orthorhombic LaTi<sub>3</sub>SiAu<sub>6</sub> (Cmcm) by ML-DFT-r2SCAN → ħω_p,min 1.72 eV
HfCuGa (P-6m2) by ML-DFT-r2SCAN → Fermi velocity v<sub>F</sub> (rms) 4.79 ×10⁵ m/s
orthorhombic Cu<sub>2</sub>As<sub>2</sub>O<sub>7</sub> (Fdd2) by ML-PBEsol+U → largest piezoelectric shear constant d 10.6 pC/N
Yb<sub>3</sub>Si<sub>5</sub> (10-10) on top of BaSnO<sub>3</sub> (110) by ML-r²SCAN+rVV10 → interface dipole -0.88 eV
KBi2Se6 (Immm) by ML-r²SCAN+rVV10 → Poisson ratio (ν) 0.325
Mn3BIrRh2 (I4/mmm) by ML-DFT-r2SCAN → net magnetization 0.000 Bohr magnetons per atom
monoclinic Tl<sub>2</sub>Hg<sub>2</sub>PdCl<sub>8</sub> (C2/m) by ML-r²SCAN with spin–orbit coupling → magnitude of the conduction-band spin splitting 0.0 meV
monoclinic Ca<sub>4</sub>Sb<sub>2</sub>AsZn (P2/m) by ML-DFT-r2SCAN → ε<sub>2</sub> at 633 nm 7.2
rhombohedral ZrTi<sub>2</sub>Re<sub>3</sub>B<sub>8</sub> (R3m) by ML-DFT-r2SCAN → energy of the lowest-lying plasmon 23.6 eV
orthorhombic Ba<sub>2</sub>LaAlTe<sub>5</sub> (Cmc2<sub>1</sub>), temp. 300 K by ML-r²SCAN+rVV10 → phononic part of the thermal conductivity 1.21 W/m·K
orthorhombic Ca<sub>3</sub>Si<sub>4</sub> (Immm) by ML-DFT-r2SCAN → ħω_p,min 2.51 eV
tetragonal Sr<sub>2</sub>MgP<sub>4</sub>Si<sub>3</sub> (P-4m2) by ML-DFT-r2SCAN → imaginary part of the interband dielectric function at 1.5 eV 4.42
tetragonal Ag<sub>2</sub>NiO<sub>4</sub> (I4<sub>1</sub>/a) by ML-DFT-r2SCAN → upper limit of the phonon spectrum 630 cm-1
Ag<sub>2</sub>ZnSnS<sub>4</sub> (001) on top of CaMg<sub>2</sub>N<sub>2</sub> (0001) by ML-r²SCAN+rVV10 → interface dipole 0.95 eV
monoclinic BeMoO<sub>4</sub> (C2/c) by ML-r²SCAN+rVV10 → ρ 3.80 g cm⁻³
cubic Ti<sub>3</sub>VCo<sub>2</sub>O (Fd-3m) by ML-DFT-r2SCAN → d ln M/d ln V 2.72
Ba2Hf6Mg3In3Sn8 (P3m1) by ML-DFT-r2SCAN → wavelength at the reflectance minimum 539 nm
PbNiCoF6 (P-31c) by ML-r²SCAN+U → E<sub>form</sub> (SOC) -2.34 eV atom⁻¹
rhombohedral Ca<sub>2</sub>YSbO<sub>6</sub>(21-31) slab (R-3) by ML-r²SCAN+U → occupied surface-state energy referenced to the valence band top 0.60 eV
tetragonal SrTaPt<sub>2</sub>Co (I-4m2) by ML-DFT-r2SCAN → second-order elastic constant C<sub>44</sub> 45.9 GPa
cubic Gd<sub>3</sub>GeI<sub>3</sub> (I4<sub>1</sub>32) by ML-r²SCAN+rVV10 (remark: probably metallic, and in good metals electrons carry most of the heat) → minimum lattice thermal conductivity κ<sub>min</sub> 0.374 W/m·K
hexagonal Zr<sub>3</sub>Ni<sub>2</sub>PdAl<sub>3</sub> (P-62m) by ML-DFT-r2SCAN → elastic modulus 174 GPa
trigonal ZnPdWO<sub>6</sub>(11-20) slab (P312) by ML-DFT-r2SCAN → predicted electronic band gap of the surface 0.80 eV
monoclinic NaCeAgS<sub>3</sub> (P2<sub>1</sub>/m) by ML-DFT-r2SCAN → E<sub>form</sub> (SOC) -1.41 eV atom⁻¹